Estimates for ideal, clean interfaces

1. Pt2Te3(0001)/CaCrO4(100) junction: ML-r2SCAN+rVV10 (remark: this method failed a lab check: work of separation) ideal work of separation 0.3 J m⁻²
2. Cu(110)/Ta3N5(001) junction: ML-r2SCAN+rVV10 (remark: this method failed a lab check: work of separation) ideal work of separation 2.3 J m⁻²